Approximate values from a learned model (not calculations).

With ML-r2SCAN, we obtain for Ir17RuLa27 (P1) a density of states at the Fermi energy of 0.60 per eV per atom.